Predictions of a model fitted to DFT for possibly hypothetical materials.

- TiAl(101) on LiYF4(101) (scheelite structure): ML-r²SCAN+rVV10 (remark: this method failed a lab check) work of separation (WoS) 0.66 J m⁻²
- monolayer GaS on ZrSiTe: ML-r²SCAN+rVV10 with HSE06 band edges (remark: this method failed a lab check) Schottky barrier height for electrons 1.33 eV
- 1L germanium monosulfide on a magnesium(0001) electrode: ML-r²SCAN+rVV10 with HSE06 band edges (remark: this method failed a lab check) Schottky barrier height for electrons 0.69 eV
- RaCeN2 (Cm), (010) surface: ML-r²SCAN+rVV10 IP 2.22 eV
- amorphous Hf<sub>0.65</sub>Sc<sub>0.35</sub>O<sub>1.69</sub>N<sub>0.09</sub>: ML-r²SCAN+rVV10 (remark: a learned potential made the glass) E<sub>form</sub> -3.66 eV atom⁻¹
- Ba(110) on MoN(10−10) (δ-MoN structure): ML-r²SCAN+rVV10 (remark: this method failed a lab check) work of separation (WoS) 1.88 J m⁻²
- monoclinic P<sub>3</sub>SbS<sub>6</sub> (10-2) surface (P2<sub>1</sub>/m, No. 11), from the bulk band edges: ML-HSE06 IP 5.89 eV
- TaCoB4 (R3m): ML-r2SCAN predicted band gap 0.00 eV